ML estimates for known or invented materials.

compound, space group, system, functional, remark, formation energy with Fermi level in mid gap [eV]
tetragonal F7Na3Zn2, I4/mmm, "Zn-site vacancy (V_Zn), in the growth that favours it most", ML-r2SCAN with HSE06 band edges, further charges may be stable, -0.91
rhombohedral Bi2S3, R-3m, "Bi-site Er (Er_Bi), in the growth that favours it most", ML-r2SCAN+rVV10 with HSE06 band edges, further charges may be stable, 0.15